A fitted model's guesses (not first-principles results)

ZrSc₃Si₄Pt₅ (space group R3̄m) by ML-r2SCAN => width of hyperbolic range 0.000 eV
Sc8ZnSb2 (space group C2/m) by ML-r2SCAN => width of hyperbolic range 0.000 eV
AgZr₄P₃ (space group P6₃/mmc) by ML-r2SCAN => width of hyperbolic range 0.000 eV
NbPt3Si (space group P4/nmm) by ML-r2SCAN => width of hyperbolic range 0.000 eV
Te₆BO (space group P3̄1c) by ML-r2SCAN => width of hyperbolic range 0.157 eV
LaNp4Cl6 (space group Cmcm) by ML-r2SCAN => width of hyperbolic range 0.105 eV
Co2RhGaC (space group P4/mmm) by ML-r2SCAN => width of hyperbolic range 0.000 eV
AlIn₂SrGe (space group Imm2) by ML-r2SCAN => width of hyperbolic range 0.000 eV
PtAg₂Zn₂Al (space group P6₃/mmc) by ML-r2SCAN => width of hyperbolic range 0.000 eV
Mg₂Au₄Sb₃Al (space group P6̄m2) by ML-r2SCAN => width of hyperbolic range 0.000 eV
SrAgO2 (space group Cmme) by ML-r2SCAN => width of hyperbolic range 1.339 eV
Ni₇HfBP₄ (space group C2/m) by ML-r2SCAN => width of hyperbolic range 0.000 eV